{"formula": "La2Zr2O7", "sg": "Fd-3m", "case": "Al on Zr's site, in the growth that favours it most", "xc": "ML-r2SCAN with HSE06 band edges", "remark": "further charges may be stable", "formation energy with Fermi level at valence band top (charge 0) [eV]": 2.27}
{"formula": "Zn2Sn2AsP3", "sg": "C2", "case": "aluminum replacing zinc, Δμ at the growth limit of lowest defect ΔHf", "xc": "ML-r2SCAN with HSE06 band edges", "remark": "further charges may be stable", "formation energy with Fermi level at valence band top (charge 0) [eV]": 0.98}
{"formula": "Mg8Be5Se8S5", "sg": "P2", "case": "selenium monovacancy, Δμ at the growth limit of lowest defect ΔHf", "xc": "ML-r2SCAN with HSE06 band edges", "remark": "further charges may be stable", "formation energy with Fermi level at valence band top (charge 0) [eV]": 2.30}
{"formula": "Sb2(SO4)3", "sg": "P2_1/c", "case": "tin replacing antimony, Δμ at the growth limit of lowest defect ΔHf", "xc": "ML-r2SCAN with HSE06 band edges", "remark": "further charges may be stable", "formation energy with Fermi level at valence band top (charge 0) [eV]": 1.17}
{"formula": "K3BSb2", "sg": "C2/c", "case": "oxygen replacing antimony, Δμ at the growth limit of lowest defect ΔHf", "xc": "ML-r2SCAN+rVV10 with HSE06 band edges", "remark": "further charges may be stable", "formation energy with Fermi level at valence band top (charge 0) [eV]": 1.78}
{"formula": "Bi2Te2S", "sg": "R-3m", "case": "nitrogen replacing sulfur, Δμ at the growth limit of lowest defect ΔHf", "xc": "ML-r2SCAN+rVV10 with HSE06 band edges", "remark": "further charges may be stable", "formation energy with Fermi level at valence band top (charge 0) [eV]": 3.62}
{"formula": "Na3PS4", "sg": "Pmn2_1", "case": "magnesium replacing sodium, Δμ at the growth limit of lowest defect ΔHf", "xc": "ML-r2SCAN with HSE06 band edges", "remark": "further charges may be stable", "formation energy with Fermi level at valence band top (charge 0) [eV]": 1.85}
{"formula": "W2O3(PO4)2", "sg": "Pnma", "case": "Mo on W's site, in the growth that favours it most", "xc": "ML-r2SCAN with HSE06 band edges", "remark": "further charges may be stable", "formation energy with Fermi level at valence band top (charge 0) [eV]": 0.09}